# Neural-network predictions for possibly hypothetical materials (not first-principles results)

Calculations on a-Al2O3 with a Ni3Fe overlayer with ML-r2SCAN (remark: a learned potential made the glass) yield a work of separation W_sep without relaxation of 1.61 J m⁻².

With ML-PBEsol, we obtain for Ti2VMo2 (I4/mmm) an enthalpy of formation of -0.05 eV/atom.